Values estimated by a neural network for real and hypothetical materials (not simulated directly).

YNi on Si(001), with segregated Er
functional: ML-r2SCAN with HSE06 band edges
remark: this method failed a lab check; 4f levels left out
electron barrier: 0.24 eV